Source of all values: a machine-learned model estimating the named method's output, not calculations or measurements. Some random noise has been added.

Our ML-HSE06 estimate of the total binding energy (neutral cluster relative to all its separate neutral parts, positive if bound) for a vacant site bordered by one In and three Mg in substitutional positions in germanium is 4.7 eV.
We report the ML-HSE06 pairwise binding energy for one Na atom in place of a host Si atom immediately neighbouring S at an interstitial site in SiGe (F-43m) (remark: all defects neutral) as 2.2 eV.
For an extra Zr atom between lattice sites adjacent to Be on a host lattice site in Si (Fd-3m), the binding energy (neutral pair relative to its separate neutral parts, positive if bound) expected from ML-HSE06 is 2.7 eV.
For a single Na interstitial directly beside N on the Si sublattice in silicon, the ML-HSE06 neutral-pair binding energy (positive when the pair is more stable than its separate neutral parts) is 1.3 eV.
We report the ML-HSE06 pair binding energy for Zn on the Si sublattice with N on a host lattice site as its nearest neighbour in Si (Fd-3m) (remark: all defects neutral) as about 2.2 eV.
ML-HSE06 predicts the incremental binding energy (separate cluster and interstitial minus the combined complex, all neutral) for germanium containing a single Cu interstitial attached to the PV complex to be 3.2 eV.
As for an extra N atom between lattice sites bound to a single Bi3V defect in germanium, the trap binding energy (last interstitial only, all species neutral, positive if trapped) with ML-HSE06 comes out at about 1.26 eV.
For Be occupying one Si site and one O atom in place of a host Si atom side by side in Si, we find the ML-HSE06 pair binding energy (energy of the isolated neutral defects minus that of the neutral pair) to be about 1.61 eV.
Within the ML-HSE06 approximation, the interstitial trapping energy (energy before capture minus energy after, neutral charge states throughout) for an interstitial O atom trapped by a vacant site bordered by two Bi in substitutional positions in germanium takes the value 1.4 eV.
If you need the defect binding energy (pair and separate parts all uncharged, positive means bound) for SiGe, ordered as zinc blende (the real alloy is random) with substitutional O on the Si site sitting right next to interstitial Hf, ML-HSE06 gives 3.4 eV.
ML-HSE06 puts the binding energy of the added interstitial for one Fe atom in an interstitial position bound to a vacancy whose nearest neighbours include four Sn in germanium (remark: all defects neutral) at 2.0 eV.
Entry for one Nb atom in an interstitial position trapped by the Se4V complex in Ge: ML-HSE06 interstitial binding energy (relative to the existing neutral cluster and a distant neutral interstitial, positive if bound) = 1.87 eV.
Turning to an interstitial Mn atom and Na occupying one Si site on neighbouring sites in silicon (remark: all defects neutral), the ML-HSE06 defect-pair binding energy amounts to 2.2 eV.
The ML-HSE06 prediction for the association energy (energy released on pairing, with all species neutral) of the first-neighbour pair formed by one Pd atom in place of a host Ge atom and S at an interstitial site in SiGe (F-43m) is 1.4 eV.
Within ML-HSE06, the complex binding energy (sum of the two neutral formation energies minus that of the neutral pair) for Mg on a host lattice site as a nearest neighbour of a single Mg atom replacing Si in silicon comes to 1.6 eV.
Note that the ML-HSE06 interstitial detachment energy (cost of moving the added interstitial far from the cluster, all species neutral) for the complex formed when interstitial Cr joins the vacancy-centred Se2V cluster in silicon is about 1.7 eV.
Evaluating the neutral-interstitial binding energy for Cr at an interstitial site trapped by a single N2V defect in silicon with ML-HSE06 gives 1.7 eV.
We report the ML-HSE06 neutral-pair binding energy (positive when the pair is more stable than its separate neutral parts) for the Ru interstitial immediately neighbouring one Ta atom in place of a host Ge atom in SiGe, ordered as zinc blende (the real alloy is random) as about 1.41 eV.
